Machine-learning estimates, not calculations

Si2N2O (Cmc21), Sn–H defect pair (Sn_Si–H_i); ML-predicted hybrid DFT (HSE06); binding energy (positive if they attract) (Fermi level at the valence band's top) 0.33 eV
cuprite Cu2O, Lu–F defect pair (Lu_Cu–F_i); estimated hybrid DFT (HSE06); binding energy (positive if they attract) (between neutral defects) 2.43 eV
alpha-Al2O3 (R-3c), Y on Al's site next to interstitial C; ML-hybrid DFT (HSE06); binding energy (positive if they attract) (Y_Al(0) + C_i(+4) → Y_Al–C_i(+4)) 0.4 eV
ZrSiO4 (I41/amd), In–Si defect pair (In_Si–Si_Zr); ML-estimated hybrid DFT (HSE06); binding energy (positive if they attract) (In_Si(-1) + Si_Zr(0) → In_Si–Si_Zr(-1)) 0.71 eV